Estimates, from a fitted model

Columns: ML-estimated modulus of compression [GPa]; ML-estimated shear modulus [gigapascals]; ML-estimated thermal conductivity [W/(m K)]; ML-estimated volume per atom [Å³/atom]; ML-estimated Debye temperature θ_D [kelvin]
GdFe₆As₆: 119, 72, 2.65, 14.98, 380
TbO₆: 26.0, 14.0, 1.72, 14.51, 250
Cu₄La₅S₁₀: 70, 35.8, 1.38, 21.2, 300
KYO₂: 85, 55, 6.6, 15.93, 460
BaSAs: 37.2, 21.4, 1.17, 29.0, 220
Cr₅Ga₂.₉Sn₀.₁: 133, 69, 4.53, 13.40, 440
LaMn₀.₉₃Ga₀.₀₇O₃: 133, 65, 5.4, 12.09, 430
Y₄Ge₃S₉: 58, 30.0, 1.48, 22.4, 310